Estimated by a model fitted to DFT

compound  symmetry  case  theory  remark  result
wurtzite GaN  -  Re substituting for Ga immediately neighbouring a single Mg atom replacing Ga  ML-HSE06  -  complex binding energy with E_F at mid-gap 1.02 eV
monoclinic HfO2  P21/c  substitutional N on the O sublattice paired with N replacing an O atom  estimated HSE06  -  binding energy (positive if they attract) (Fermi level at mid-gap) -0.29 eV
rutile SnO2  -  complex of C substituting for O and a Fe interstitial  ML-HSE06  shallow levels aren't counted  ε(+1/0) measured down from the conduction band edge 0.49 eV
β-Ga2O3  -  Lu at a site normally held by Ga immediately neighbouring the Al_Ga substitutional defect  surrogate HSE06  -  defect-pair binding energy for Al_Ga(0) + Lu_Ga(0) → Al_Ga–Lu_Ga(0) 0.02 eV
zinc-blende InP  F-43m  one Ta atom in place of a host In atom directly beside the Be_In substitutional defect  ML-estimated HSE06  shallow levels aren't counted  transition level above valence band (+1/0) 1.23 eV
4H-SiC  -  extra K atom between lattice sites next to one F atom in an interstitial position  ML-estimated HSE06  -  reaction energy gain for F_i(-1) + K_i(+1) → F_i–K_i(0) 0.88 eV
zincblende SiGe  F-43m, no. 216  vanadium interstitial neighboring the beryllium interstitial, an ordered alloy  surrogate HSE06  shallow levels aren't counted  transition level above valence band (+2/+1) 0.15 eV
C  Fd-3m  interstitial Cu as a nearest neighbour of the Si_C substitutional defect  ML-HSE06  -  charge-conserving binding energy for Si_C(0) + Cu_i(0) → Si_C–Cu_i(0) 0.18 eV
zinc-blende GaP  -  vacancy-mediated O_P (V_P partner) in the 0 charge state  ML-predicted r2SCAN  -  migration barrier 2.75 eV
quartz (SiO2)  P3221  single N interstitial with one Zr atom in place of a host Si atom as its nearest neighbour  ML-predicted HSE06  -  binding energy for E_F pinned at mid-gap 0.54 eV
bulk 2H-WSe2  -  N atom at an interstitial site beside a F interstitial  ML-HSE06  -  binding energy at E_F = mid-gap 0.85 eV
α-Al2O3  -  nearest-neighbor pair of a C_i interstitial and a Ge atom occupying an Al site  estimated HSE06  shallow levels aren't counted  transition level below conduction band (+2/+1) 4.86 eV